Machine-learning estimates, not calculations

According to ML-estimated r2SCAN+rVV10, monoclinic Ga₂Se₃(010) on top of orthorhombic PtO₂(010) has a work of separation of 1.27 J/m².
At the ML-estimated r2SCAN+rVV10 level, α-Ga(100) on top of rhombohedral RbTmO₂(101̄4) (remark: this method failed a lab check: work of separation) shows a work of separation of 0.84 J/m².
According to ML-estimated r2SCAN+rVV10, cubic LaRu₂(111) on top of cubic Rb₂Te(111) (remark: this method failed a lab check: work of separation) has a work of separation of 0.48 J/m².
According to ML-estimated r2SCAN+rVV10, I4/mmm NbPd3(001) on Fm-3m TbAs(100) has a work of separation of 2.58 J/m².
At the ML-estimated r2SCAN+rVV10 level, α-Ta(110) on top of fcc Cu(110) shows a work of separation of 3.86 J/m².
At the ML-estimated r2SCAN+rVV10 level, hexagonal TiB₂(101̄2) on top of monoclinic InTaO₄(111̄) (remark: this method failed a lab check: work of separation) shows a work of separation of 2.24 J/m².
According to ML-estimated r2SCAN+rVV10, Pnnm FeP2(001) on P3221 SiO2(10-10) has a work of separation of 2.98 J/m².
According to ML-estimated r2SCAN+rVV10, Ga(010) on Y2Si2O7(110) (thortveitite structure) (remark: this method failed a lab check: a work of adhesion's change between two substrates) has a work of separation of 0.73 J/m².